Surrogate-model predictions for possibly hypothetical materials.

| formula | space group | system | theory | formation energy E_f [eV] |
|---|---|---|---|---|
| Mg4CuAg3As2 | Pm | neutral Mg vacancy, Mg-rich | ML-r2SCAN | 0.90 |
| TbHg | Pm-3m | neutral Hg vacancy, Hg-rich | ML-r2SCAN | 1.75 |
| CuCZn2 | Fm-3m | neutral Zn vacancy, Zn-rich | ML-r2SCAN | -0.03 |
| Ba2La2ThUTe6 | P3m1 | neutral Th vacancy, Th-rich | ML-r2SCAN | 1.04 |